## β-Al0.75Ga1.25O3/β-Al1.25In0.5Ga0.25O3 on β-Al1.25Ga0.75O3(−201)
an ML model of a dielectric-dependent hybrid + spin-orbit coupling results
remark: this method failed a lab check
ΔEv (β-Al₀.₇₅Ga₁.₂₅O₃ relative to β-Al₁.₂₅In₀.₅Ga₀.₂₅O₃): -0.33 eV

## Ag₃Ga₂Sc₄Zr₄Ba₃ in I4/mmm
ML-r²SCAN results
bulk modulus K: 43.9 GPa

## ZnCuTa₂ in P4mm
ML-r²SCAN results
modulus of rigidity (G): 59 GPa

## Nb3Ti2 in P4/mbm, Ti and Nb on each other's sites, charge: 0
ML-r²SCAN results
energy required to interchange two atoms on nearby lattice sites: -0.08 eV

## Mn₂AsSe in I-42d
ML-r²SCAN results
predicted band gap Eg: 0.00 eV

## Pd₄Sr₃P₄ in Pmmm
ML-r²SCAN results
modulus of rigidity (G): 46.2 GPa

## Fe₂Cd₅Ca₈Si₁₆O₄₈ in C2
ML-HSE06 results
predicted band gap Eg: 4.26 eV

## Tm₁₀S₁₉ in P4₂/n
ML-r²SCAN results
me*: 0.37 m_0

## orthorhombic CaH₂(001)/rock-salt NiO(100) interface
ML-r2SCAN+rVV10 with HSE06 band edges results
ΔEv (CaH₂ relative to NiO): -0.39 eV

## amorphous barium tungsten indium oxide (W/(Ba+W+In) = 0.15, In/(Ba+W+In) = 0.13)
ML-r2SCAN+rVV10 results
remark: a learned potential made the glass
ρ: 5.86 g/cm3

## IrLaY₂ in Pnma
ML-r²SCAN results
predicted band gap Eg: 0.00 eV

## Pt₃Sn(111)/HfO₂(100) (polar orthorhombic hafnia type) interface
ML-r2SCAN+rVV10 with HSE06 band edges results
electron barrier height: 2.35 eV

## amorphous Mo-N-H-Al (35 at.% N, 13 at.% H and 12 at.% Al, balance Mo, mass density 2.996 g cm⁻³)
ML-r²SCAN results
remark: a learned potential made the glass
DC dielectric constant: 14.5

## indium oxide in Ia-3, indium-site gold (AuIn), in the growth that favours it most
ML-r2SCAN with HSE06 band edges results
remark: further charges may be stable
energy of defect formation with the Fermi level at the gap centre: 1.94 eV

## monolayer HfS2 on As(0001)
ML-r2SCAN+rVV10 with HSE06 band edges results
remark: this method failed a lab check
electron barrier height: 0.24 eV

## Cu2ScInO4 in P-3m1
ML-HSE06 results
high-frequency dielectric constant ε∞: 4.54